Surrogate-model predictions for real and hypothetical materials

compound & space group & theory & phonon free energy F$_{ph}$(1000 K) [meV/atom] \\
\hline
Y$_{2}$Zn$_{4}$CN$_{6}$ & P2$_{1}$/c & ML-r2SCAN & -228 \\
Sr$_{2}$Hf$_{3}$O$_{8}$ & C2/m & ML-r2SCAN & -247 \\
Na$_{2}$ReGe$_{6}$O$_{11}$ & Pnma & ML-r2SCAN & -249 \\
Cu$_{2}$Y$_{2}$SnS$_{6}$ & C2/m & ML-r2SCAN & -376 \\
La$_{3}$In$_{3}$Rh$_{2}$F$_{24}$ & P$\bar{1}$ & ML-r2SCAN & -301 \\
Cs$_{2}$Pa$_{2}$TaNbO$_{11}$ & P2$_{1}$/c & ML-r2SCAN & -287 \\
Ca$_{2}$Si$_{5}$P$_{8}$ & Cc & ML-r2SCAN & -265 \\
As2S3 & P-1 & ML-r2SCAN+rVV10 & -375 \\
ScAsTe & P4/nmm & ML-r2SCAN & -429 \\
NaSr$_{3}$MoO$_{6}$ & C2/c & ML-r2SCAN+U & -270 \\
ZrFe$_{7}$Se$_{9}$S$_{7}$ & P$\bar{1}$ & ML-r2SCAN+rVV10 & -318 \\
SrY$_{2}$Se$_{3}$ & P$\bar{3}$m1 & ML-r2SCAN+rVV10 & -441 \\
K$_{2}$HgGeS$_{4}$ & I$\bar{4}$2m & ML-r2SCAN+rVV10 & -415 \\
K$_{3}$RbTi$_{4}$As$_{4}$O$_{20}$ & Pnma & ML-r2SCAN & -229 \\
Dy$_{3}$BeCrSe$_{7}$ & P6$_{3}$ & ML-r2SCAN & -416 \\
MnFe$_{7}$HgP$_{2}$O$_{16}$ & P2$_{1}$/m & ML-r2SCAN+U & -205 \\